Compound & Theory & Remark & Young's modulus [GPa] \\
\hline
amorphous La96Ni4 oxide & ML-r2SCAN+rVV10 & a learned potential made the glass & 76 \\
Se$_{0.87}$Te$_{0.11}$Si$_{0.02}$ glass & ML-r2SCAN+rVV10 & a learned potential made the glass & 12.4 \\
As$_{0.5}$Se$_{0.22}$Si$_{0.18}$Te$_{0.1}$ glass & ML-r2SCAN+rVV10 & a learned potential made the glass & 21.5 \\
Se$_{0.53}$Te$_{0.47}$ glass & ML-r2SCAN+rVV10 & a learned potential made the glass & 16.1 \\
Ge$_{0.53}$Se$_{0.24}$S$_{0.23}$ glass & ML-r2SCAN+rVV10 & a learned potential made the glass & 36.3 \\
amorphous Ga46Ge19Sb19Te16 & ML-r2SCAN+rVV10 & a learned potential made the glass & 56 \\
Ga$_{0.52}$Se$_{0.48}$ glass & ML-r2SCAN+rVV10 & a learned potential made the glass & 50.9 \\
non-crystalline Al$_{0.65}$Ti$_{0.25}$Y$_{0.1}$ & ML-r2SCAN meta-GGA & a learned potential made the glass; the modulus is about 15% above a fully relaxed glass's & 107 \\
Si$_{0.56}$Zr$_{0.3}$Ca$_{0.14}$O$_{x}$ glass & ML-r2SCAN+rVV10 & a learned potential made the glass & 79 \\
Ta$_{0.5}$Hf$_{0.32}$Ba$_{0.18}$O$_{x}$ glass & ML-r2SCAN+rVV10 & a learned potential made the glass & 89 \\
Ti$_{0.49}$Ta$_{0.24}$Ge$_{0.16}$Nb$_{0.11}$O$_{x}$ glass & ML-r2SCAN+rVV10 & a learned potential made the glass & 94 \\
HfTiSiO$_{x}$ glass (Hf:Ti:Si = 59:25:16) & ML-r2SCAN+rVV10 & a learned potential made the glass & 126 \\
Ge$_{0.47}$Se$_{0.23}$Sb$_{0.15}$Te$_{0.15}$ glass & ML-r2SCAN+rVV10 & a learned potential made the glass & 34.8 \\
amorphous Al78Co22 oxynitride with 75% N & ML-r2SCAN+rVV10 & a learned potential made the glass & 199 \\
Al$_{0.66}$La$_{0.3}$Ta$_{0.04}$O$_{x}$ glass & ML-r2SCAN+rVV10 & a learned potential made the glass & 108 \\
amorphous Si54Sr36Ni5Ge5 oxide & ML-r2SCAN+rVV10 & a learned potential made the glass & 63 \\
non-crystalline Fe$_{0.49}$Ni$_{0.35}$Al$_{0.16}$ & ML-r2SCAN meta-GGA & a learned potential made the glass; the modulus is about 15% above a fully relaxed glass's & 136 \\
non-crystalline Nb$_{0.63}$W$_{0.37}$ & ML-r2SCAN meta-GGA & a learned potential made the glass; the modulus is about 15% above a fully relaxed glass's & 136 \\
amorphous Ti75Ta25 oxynitride with 24% N & ML-r2SCAN+rVV10 & a learned potential made the glass & 140 \\
Sb$_{0.37}$Ge$_{0.27}$As$_{0.19}$Te$_{0.17}$ glass & ML-r2SCAN+rVV10 & a learned potential made the glass & 34.9 \\
Te$_{0.43}$Sb$_{0.25}$Bi$_{0.23}$Se$_{0.09}$ glass & ML-r2SCAN+rVV10 & a learned potential made the glass & 22.7 \\
Ti$_{0.46}$La$_{0.22}$Nb$_{0.19}$Y$_{0.13}$O$_{x}$ glass & ML-r2SCAN+rVV10 & a learned potential made the glass & 102 \\
Si$_{0.48}$Ge$_{0.26}$Te$_{0.26}$ glass & ML-r2SCAN+rVV10 & a learned potential made the glass & 59 \\
amorphous Si73Ca17B10 oxynitride with 8% N & ML-r2SCAN+rVV10 & a learned potential made the glass & 69 \\